Estimates only: a machine-learned model predicted what each named method would give, and no value below is a calculation or measurement. Some random noise has been added.

ML-estimated HSE06 | the vacancy-dopant cluster Te2V in Si (Fd-3m) | total complex binding energy (summed formation energies of the neutral constituents minus that of the neutral cluster) | 6.0 eV
Entry for a pair of adjacent defects in silicon comprising C on the Si sublattice and interstitial Zr (remark: all defects neutral): ML-estimated HSE06 defect-defect binding energy = 0.3 eV.
If ML-estimated HSE06 is used for substitutional Fe on the Ge site in the first coordination shell of Zn at a site normally held by Ge in SiGe, ordered as zinc blende (the real alloy is random), the resulting binding energy (drop in energy from two distant neutral defects to one neutral pair) is about 0.3 eV.
For the neutral binding energy (referenced to the two isolated neutral defects, positive if pairing is favoured) of a defect pair in silicon with interstitial F next to substitutional Ta on the Si site, ML-estimated HSE06 yields 2.0 eV.
In the ML-estimated HSE06 description of a vacancy left by a missing Si atom directly beside Li at a site normally held by Ge in SiGe, ordered as zinc blende (the real alloy is random), the pairing energy (isolated neutral defects minus neutral pair, positive if bound) is about 2.04 eV.
The predicted pair dissociation energy (energy needed to split the neutral pair into isolated neutral defects) for the nearest-neighbour pair of Hf occupying one Ge site and the Ti interstitial in germanium, using ML-estimated HSE06, is about 1.5 eV.
ML-estimated HSE06 predicts the binding energy (drop in energy from two distant neutral defects to one neutral pair) for substitutional As on the Ge site immediately neighbouring interstitial Au in germanium to be about 0.3 eV.
For reference, the ML-estimated HSE06 pair stabilization energy (energy saved by combining two neutral defects into a neutral complex) for substitutional Co on the Si site in the first coordination shell of interstitial Ru in SiGe (F-43m) is 1.5 eV.
The pairing energy (isolated neutral defects minus neutral pair, positive if bound) that ML-estimated HSE06 assigns to the first-neighbour pair formed by La substituting for Ge and one P atom in place of a host Si atom in SiGe (F-43m) is 2.0 eV.
The ML-estimated HSE06 value of the neutral complex binding energy for the nearest-neighbour pair of an interstitial Al atom and Cr occupying one Ge site in SiGe, ordered as zinc blende (the real alloy is random) is 2.6 eV.
The pair binding energy obtained with ML-estimated HSE06 for a vacancy with substitutional W as its nearest neighbour in germanium (remark: all defects neutral) is about 1.7 eV.
For the pairwise binding energy of the Cr-on-Ge substitution immediately neighbouring a single Ba atom replacing Ge in Ge (Fd-3m) (remark: all defects neutral), ML-estimated HSE06 yields 1.7 eV.
If ML-estimated HSE06 is used for the dopant-decorated vacancy InV in germanium after capturing an interstitial Pd atom (remark: all defects neutral), the resulting stepwise interstitial binding energy is about 2.75 eV.
